{"formula": "amorphous Zn₀.₉Ga₀.₁O₁.₀₅/Si stack", "xc": "ML-r2SCAN with hybrid band edges", "remark": "a learned potential made the glass; this method failed a lab check", "conduction band offset Ec(Zn₀.₉Ga₀.₁O₁.₀₅) − Ec(Si) [eV]": -0.88}
{"formula": "amorphous Be₀.₆La₀.₄N₁.₅/GaN stack", "xc": "ML-r2SCAN with hybrid band edges", "remark": "a learned potential made the glass; this method failed a lab check", "conduction band offset Ec(Be₀.₆La₀.₄N₁.₅) − Ec(GaN) [eV]": 0.49}
{"formula": "amorphous Hf0.9Mg0.1O1.16P0.5 on 4H-SiC", "xc": "ML-r2SCAN with hybrid band edges", "remark": "a learned potential made the glass; this method failed a lab check", "conduction band offset Ec(Hf₀.₉Mg₀.₁O₁.₁₆P₀.₅) − Ec(4H-SiC) [eV]": 0.16}
{"formula": "amorphous Hf₀.₁Zr₀.₉O₂/Si stack", "xc": "ML-r2SCAN with hybrid band edges", "remark": "a learned potential made the glass; this method failed a lab check", "conduction band offset Ec(Zr₀.₉Hf₀.₁O₂) − Ec(Si) [eV]": 1.11}
{"formula": "amorphous Ca₀.₅Zn₀.₅O₀.₇₃N₀.₁₈/GaN stack", "xc": "ML-r2SCAN with hybrid band edges", "remark": "a learned potential made the glass; this method failed a lab check", "conduction band offset Ec(Ca₀.₅Zn₀.₅O₀.₇₃N₀.₁₈) − Ec(GaN) [eV]": -0.02}
{"formula": "amorphous Hf₂Er₂O₇/4H-SiC stack", "xc": "ML-r2SCAN with hybrid band edges", "remark": "a learned potential made the glass; this method failed a lab check; 4f levels left out", "conduction band offset Ec(Hf₂Er₂O₇) − Ec(4H-SiC) [eV]": 0.50}
{"formula": "amorphous LaNbO₄/1L MoSe₂ stack", "xc": "ML-r2SCAN with hybrid band edges", "remark": "a learned potential made the glass; this method failed a lab check", "conduction band offset Ec(LaNbO₄) − Ec(MoSe₂) [eV]": 1.82}
{"formula": "amorphous Zr0.9Sc0.1O1.95 on 4H-SiC", "xc": "ML-r2SCAN with hybrid band edges", "remark": "a learned potential made the glass; this method failed a lab check", "conduction band offset Ec(Zr₀.₉Sc₀.₁O₁.₉₅) − Ec(4H-SiC) [eV]": 0.32}
{"formula": "amorphous B₀.₆Ta₀.₄O₁.₉/GaN stack", "xc": "ML-r2SCAN with hybrid band edges", "remark": "a learned potential made the glass; this method failed a lab check", "conduction band offset Ec(B₀.₆Ta₀.₄O₁.₉) − Ec(GaN) [eV]": 1.90}
{"formula": "amorphous Sc0.9Zn0.1O1.45 on InGaAs2", "xc": "ML-r2SCAN with hybrid band edges", "remark": "a learned potential made the glass; this method failed a lab check", "conduction band offset Ec(Sc₀.₉Zn₀.₁O₁.₄₅) − Ec(InGaAs₂) [eV]": 2.71}
{"formula": "amorphous Mg₀.₆Hf₀.₄O₀.₈₅N₀.₃₇/GaN stack", "xc": "ML-r2SCAN with hybrid band edges", "remark": "a learned potential made the glass; this method failed a lab check", "conduction band offset Ec(Mg₀.₆Hf₀.₄O₀.₈₅N₀.₃₇) − Ec(GaN) [eV]": 0.96}
{"formula": "amorphous Hf₀.₇Lu₀.₃O₁.₈₅/4H-SiC stack", "xc": "ML-r2SCAN with hybrid band edges", "remark": "a learned potential made the glass; this method failed a lab check", "conduction band offset Ec(Hf₀.₇Lu₀.₃O₁.₈₅) − Ec(4H-SiC) [eV]": 0.72}
{"formula": "amorphous B₀.₆Hf₀.₄O₁.₇/InGaAs₂ stack", "xc": "ML-r2SCAN with hybrid band edges", "remark": "a learned potential made the glass; this method failed a lab check", "conduction band offset Ec(B₀.₆Hf₀.₄O₁.₇) − Ec(InGaAs₂) [eV]": 3.77}
{"formula": "amorphous Ba0.8Al0.2O1.1 on monolayer MoSe2", "xc": "ML-r2SCAN with hybrid band edges", "remark": "a learned potential made the glass; this method failed a lab check", "conduction band offset Ec(Ba₀.₈Al₀.₂O₁.₁) − Ec(MoSe₂) [eV]": 2.83}
{"formula": "amorphous Sc₀.₆Sn₀.₄O₁.₇/GaN stack", "xc": "ML-r2SCAN with hybrid band edges", "remark": "a learned potential made the glass; this method failed a lab check", "conduction band offset Ec(Sc₀.₆Sn₀.₄O₁.₇) − Ec(GaN) [eV]": 0.29}
{"formula": "amorphous Zr₀.₃Ge₀.₇O₂/Ge₇Sn stack", "xc": "ML-r2SCAN with hybrid band edges", "remark": "a learned potential made the glass; this method failed a lab check", "conduction band offset Ec(Ge₀.₇Zr₀.₃O₂) − Ec(Ge₇Sn) [eV]": 2.21}
{"formula": "amorphous La₀.₈Ga₀.₂O₁.₅/4H-SiC stack", "xc": "ML-r2SCAN with hybrid band edges", "remark": "a learned potential made the glass; this method failed a lab check", "conduction band offset Ec(La₀.₈Ga₀.₂O₁.₅) − Ec(4H-SiC) [eV]": 0.21}
{"formula": "amorphous Al₀.₇Si₀.₃O₁.₂N₀.₃/Ge stack", "xc": "ML-r2SCAN with hybrid band edges", "remark": "a learned potential made the glass; this method failed a lab check", "conduction band offset Ec(Al₀.₇Si₀.₃O₁.₂N₀.₃) − Ec(Ge) [eV]": 2.99}
{"formula": "amorphous Zn₀.₇La₀.₃O₀.₈₄N₀.₂₁/GaN stack", "xc": "ML-r2SCAN with hybrid band edges", "remark": "a learned potential made the glass; this method failed a lab check", "conduction band offset Ec(Zn₀.₇La₀.₃O₀.₈₄N₀.₂₁) − Ec(GaN) [eV]": 0.03}
{"formula": "amorphous N₂O₃/GaAs stack", "xc": "ML-r2SCAN with hybrid band edges", "remark": "a learned potential made the glass; this method failed a lab check", "conduction band offset Ec(N₂O₃) − Ec(GaAs) [eV]": 2.33}
{"formula": "amorphous B₀.₅Si₀.₅O₀.₇N₀.₇/GaN stack", "xc": "ML-r2SCAN with hybrid band edges", "remark": "a learned potential made the glass; this method failed a lab check", "conduction band offset Ec(B₀.₅Si₀.₅O₀.₇N₀.₇) − Ec(GaN) [eV]": 3.64}
{"formula": "amorphous Sc₀.₆Mg₀.₄O₁.₃/1L MoSe₂ stack", "xc": "ML-r2SCAN with hybrid band edges", "remark": "a learned potential made the glass; this method failed a lab check", "conduction band offset Ec(Sc₀.₆Mg₀.₄O₁.₃) − Ec(MoSe₂) [eV]": 2.74}
{"formula": "amorphous Lu0.8Ti0.2O1.6 on 4H-SiC", "xc": "ML-r2SCAN with hybrid band edges", "remark": "a learned potential made the glass; this method failed a lab check", "conduction band offset Ec(Lu₀.₈Ti₀.₂O₁.₆) − Ec(4H-SiC) [eV]": 0.17}
{"formula": "amorphous Al0.7Hf0.3O1.65 on 4H-SiC", "xc": "ML-r2SCAN with hybrid band edges", "remark": "a learned potential made the glass; this method failed a lab check", "conduction band offset Ec(Al₀.₇Hf₀.₃O₁.₆₅) − Ec(4H-SiC) [eV]": 1.12}
{"formula": "amorphous CaO/InGaSb₂ stack", "xc": "ML-r2SCAN with hybrid band edges", "remark": "a learned potential made the glass; this method failed a lab check", "conduction band offset Ec(CaO) − Ec(InGaSb₂) [eV]": 2.28}
{"formula": "amorphous Tm0.9La0.1O1.5 on 4H-SiC", "xc": "ML-r2SCAN with hybrid band edges", "remark": "a learned potential made the glass; this method failed a lab check; 4f levels left out", "conduction band offset Ec(Tm₀.₉La₀.₁O₁.₅) − Ec(4H-SiC) [eV]": -0.02}
{"formula": "amorphous Ba₀.₉Y₀.₁O₁.₀₅/1L MoSe₂ stack", "xc": "ML-r2SCAN with hybrid band edges", "remark": "a learned potential made the glass; this method failed a lab check", "conduction band offset Ec(Ba₀.₉Y₀.₁O₁.₀₅) − Ec(MoSe₂) [eV]": 2.51}
{"formula": "amorphous Al₀.₉Lu₀.₁O₁.₅/1L MoTe₂ stack", "xc": "ML-r2SCAN with hybrid band edges", "remark": "a learned potential made the glass; this method failed a lab check", "conduction band offset Ec(Al₀.₉Lu₀.₁O₁.₅) − Ec(MoTe₂) [eV]": 1.62}
{"formula": "amorphous SiMgO₃/Si stack", "xc": "ML-r2SCAN with hybrid band edges", "remark": "a learned potential made the glass; this method failed a lab check", "conduction band offset Ec(SiMgO₃) − Ec(Si) [eV]": 2.17}
{"formula": "amorphous Ge₀.₇Sr₀.₃O₁.₇/4H-SiC stack", "xc": "ML-r2SCAN with hybrid band edges", "remark": "a learned potential made the glass; this method failed a lab check", "conduction band offset Ec(Ge₀.₇Sr₀.₃O₁.₇) − Ec(4H-SiC) [eV]": 0.09}
{"formula": "amorphous Ba0.7Be0.3O1 on 4H-SiC", "xc": "ML-r2SCAN with hybrid band edges", "remark": "a learned potential made the glass; this method failed a lab check", "conduction band offset Ec(Ba₀.₇Be₀.₃O₁) − Ec(4H-SiC) [eV]": -0.12}
{"formula": "amorphous Ga₀.₉Ti₀.₁O₁.₁₃N₀.₂₈/GaN stack", "xc": "ML-r2SCAN with hybrid band edges", "remark": "a learned potential made the glass; this method failed a lab check", "conduction band offset Ec(Ga₀.₉Ti₀.₁O₁.₁₃N₀.₂₈) − Ec(GaN) [eV]": 0.38}